At the ML-DD-RSH-CAM level, P on the S site in gallium(II) sulfide in #187 (remark: further charges may be stable) shows a (-1/0) charge transition level above the VBM of 0.8 eV.